Estimates for ideal, clean interfaces

Compound & Method & Remark & Result \\
\hline
Co$_2$MnGa(111) (Fm$\bar{3}$m)/Si(111) (Fd$\bar{3}$m) interface & estimated r²SCAN+rVV10 & this method failed a lab check: work of separation & work of interfacial separation 4.1 J/m2 \\
Sc$_2$S$_3$(001) (Fddd)/Cu$_2$SiS$_3$(010) (Cc) interface & estimated r²SCAN+rVV10 & - & work of interfacial separation 1.24 J/m2 \\
NbB(001) (Cmcm)/TeO$_2$(101) (P4$_1$2$_1$2) interface & estimated r²SCAN+rVV10 & this method failed a lab check: work of separation & work of interfacial separation 2.53 J/m2 \\
Fe$_3$Si(111) (Fm$\bar{3}$m)/Cd(0001) (P6$_3$/mmc) interface & estimated r²SCAN+rVV10 & - & work of interfacial separation 1.98 J/m2 \\
FePd(101) (P4/mmm)/YSi$_2$(11$\bar{2}$0) (P6/mmm) interface & estimated r²SCAN+rVV10 & - & work of interfacial separation 2.7 J/m2 \\
Mg(0001) on a SrO-terminated SrTiO$_3$(001) substrate & estimated r²SCAN+rVV10 & this method failed a lab check: a work of adhesion's change between two substrates & work of separation (WoS) 0.68 J/m2 \\
P-3m1 La2O2S(0001) on R-3m Ge4As2Te7(0001) & estimated r²SCAN+rVV10 & - & work of interfacial separation 0.48 J/m2 \\
Li(111) (Im$\bar{3}$m)/Ti$_3$SiC$_2$(0001) (P6$_3$/mmc) interface & estimated r²SCAN+rVV10 & - & work of interfacial separation 2.48 J/m2 \\
CoAl(110) on IrO2(100) (rutile structure) & estimated r²SCAN+rVV10 & this method has passed no lab check, and failed one on pairs that react & work of separation (WoS) 3.65 J/m2 \\
V$_3$Sn(111) (Pm$\bar{3}$n)/TaSe$_3$(10$\bar{1}$) (P2$_1$/m) interface & estimated r²SCAN+rVV10 & - & work of interfacial separation 2.34 J/m2 \\
TiAl(101) on a C-terminated W$_2$C(110) substrate & estimated r²SCAN+rVV10 & this method has passed no lab check, and failed one on pairs that react & work of separation (WoS) 3.69 J/m2 \\
P4/nmm ZrSiS(001) on I4/mmm Sr4P2O(001) & estimated r²SCAN+rVV10 & this method failed a lab check: work of separation & work of interfacial separation 0.62 J/m2 \\
CoSn$_2$(100) (I4/mcm)/Tm(10$\bar{1}$1) (P6$_3$/mmc) interface & estimated r²SCAN+rVV10 & - & work of interfacial separation 2.9 J/m2 \\
SrMg(100) (Pm$\bar{3}$m)/V$_3$S(110) (I$\bar{4}$2m) interface & estimated r²SCAN+rVV10 & - & work of interfacial separation 1.91 J/m2 \\
TiTc(110) (Pm$\bar{3}$m)/Ti$_2$InN(0001) (P6$_3$/mmc) interface & estimated r²SCAN+rVV10 & - & work of interfacial separation 4.89 J/m2 \\
MoP(0001) (P$\bar{6}$m2)/TiN(100) (Fm$\bar{3}$m) interface & estimated r²SCAN+rVV10 & - & work of interfacial separation 3.17 J/m2 \\
Be(0001) on a NbSi$_2$(11$\bar{2}$1) substrate & estimated r²SCAN+rVV10 & this method has passed no lab check, and failed one on pairs that react & work of separation (WoS) 2.91 J/m2 \\
Fm-3m K2SiF6(111) on R-3 CaPtF6(01-12) & estimated r²SCAN+rVV10 & - & work of interfacial separation 0.25 J/m2 \\
AgInSe$_2$(110) (I$\bar{4}$2d)/Ba$_2$BiSbO$_6$(11$\bar{2}$0) (R$\bar{3}$) interface & estimated r²SCAN+rVV10 & - & work of interfacial separation 0.63 J/m2 \\
ScB$_2$(11$\bar{2}$0) (P6/mmm)/LaAsTe(001) (Pnma) interface & estimated r²SCAN+rVV10 & this method failed a lab check: work of separation & work of interfacial separation 1.51 J/m2 \\
Ta$_2$Ni(101) (I4/mcm)/CoSn(20$\bar{2}$1) (P6/mmm) interface & estimated r²SCAN+rVV10 & - & work of interfacial separation 3.97 J/m2 \\
Re(0001) on a baddeleyite-structured ZrO$_2$(001) substrate & estimated r²SCAN+rVV10 & this method failed a lab check: a work of adhesion's change between two substrates & work of separation (WoS) 1.68 J/m2 \\
CdP$_2$(100) (Pna2$_1$)/GeO$_2$(100) (P4$_2$/mnm) interface & estimated r²SCAN+rVV10 & - & work of interfacial separation 0.41 J/m2 \\
Ba$_2$ZnAs$_2$(010) (Ibam)/GaPO$_4$(10$\bar{1}$2) (P3$_1$21) interface & estimated r²SCAN+rVV10 & - & work of interfacial separation 1.28 J/m2 \\